Crystal; Symmetry; System; Theory; Remark; Result
P4/nmm ZrSiS(001) on Immm Sr2PdO3(001); -; -; ML-r2SCAN+rVV10; this method failed a lab check; W_sep 0.52 J m⁻²
interface of BaSnO3 with Sr0.5Pb0.5HfO3, coherently strained to (001)-oriented PbZrO3; -; -; an ML model of a dielectric-dependent hybrid+SOC; this method failed a lab check; conduction band offset of Sr0.5Pb0.5HfO3 with respect to BaSnO3 2.49 eV
amorphous La62Hf38 oxide; -; -; ML-r2SCAN+rVV10; a learned potential made the glass; mass per unit volume 7.35 g/cm³
Hf2PbBaS6; Pmn21; -; ML-HSEsol; -; static k value 60.6
ZnMg2N2; I4/mmm; -; ML-HSE06; -; optical dielectric constant 5.52
Ga7BO12; P-1; B–Ga antisite pair, charge: 0; ML-r2SCAN; -; close anti-site pair energy 0.72 eV
Zn3VC3S9O2; P2/c; -; ML-HSE06; -; optical dielectric constant 4.38
V3Ge; P42/n; -; ML-r2SCAN; -; shear modulus 76 GPa
Zr2MgCaO6; R3; neutral V_O, oxygen chemical potential at its upper limit; ML-r2SCAN; -; formation energy E_f 6.95 eV
Ti2In5/Si(111) contact; -; -; ML-r2SCAN with HSE06 band edges; this method failed a lab check; Schottky barrier Φn 0.45 eV
Pd5RhBa8; I-4; Pd–Rh antisite pair, charge: 0; ML-r2SCAN; -; close anti-site pair energy -0.08 eV
non-crystalline Zr0.37La0.37Hf0.26O1.815; -; -; ML-r2SCAN+rVV10; a learned potential made the glass; energy of formation -3.74 eV/atom
Cr3Co3Si2B8; P21/m; -; ML-r2SCAN; -; B0 252 GPa
non-crystalline ZrBaOxNy (Zr:Ba = 58:42, O:N = 50:50); -; -; ML-r2SCAN; a learned potential made the glass; εs 20.5
GaN–a-Y0.9Sr0.1O1.45 interface; -; -; ML-r2SCAN with hybrid band edges; "a learned potential made the glass; this method failed a lab check"; conduction band offset (Y0.9Sr0.1O1.45 relative to GaN) 1.42 eV
tetragonal AgAlTe2(110) grown on cubic Sr3BiN(110); -; -; ML-r2SCAN+rVV10; this method failed a lab check; W_sep 0.81 J m⁻²
NiC2NH2Cl; P-1; -; ML-r2SCAN+rVV10; -; CBM effective mass 7.8 mₑ
BaSr3O4; Cm; -; ML-GW (G0W0 from r2SCAN); -; predicted bandgap energy 4.54 eV
Zn2Ca4Sr2N (100); F-43m; -; ML-r2SCAN; -; workfunction 2.76 eV
bilayer of Ni2AgTe4; -; -; ML-r2SCAN+rVV10; this method failed a lab check; work of separation W_sep 0.565 J m⁻²
Zr6ON6; P3m1; (10-10) surface; ML-r2SCAN; -; workfunction 3.11 eV
interface of InAlAs (In content 37.5%) with InAlP (In content 75%), coherently strained to (001)-oriented Al0.9375Ga0.0625Sb; -; -; ML-HSE06+SOC; this method failed a lab check; conduction band offset of In0.75Al0.25P with respect to In0.375Al0.625As -0.03 eV
Bi2CaSe4; R-3m; neutral V_Se, selenium chemical potential at its upper limit; ML-r2SCAN; -; formation energy E_f 2.18 eV
Tc3CrTi2 (001); Cmmm; -; ML-r2SCAN; -; surface formation energy 2.86 J m⁻²